At the ML-HSE06 level, glassy Si-Sr-La-O-N (cation ratio Si:Sr:La = 55:31:14, N/(N+O) = 0.14) (remark: a learned potential made the glass) shows a predicted E_g including tail states of 4.58 eV.
According to ML-r2SCAN+rVV10, In(101) on Si-ended Mo5Si3(110) (W5Si3 structure) (remark: this method failed a lab check) has a work of interfacial separation per unit area of 1.60 J m⁻².
At the ML-r2SCAN level, tetragonal Ni2 Pt1 Sb1 (P4/mmm) shows a formation energy of -0.11 eV atom⁻¹.
According to ML-HSE06, SrAl2In2Ga34Ag2 (P4/mmm) has a predicted bandgap of 0.00 eV.